Surrogate-model predictions

compound; case; theory; remark; transition level above valence band (+3/+2) [eV]
polar orthorhombic HfO2; I on O's site next to a vacancy of O; estimated HSE06; shallow levels aren't counted; 3.84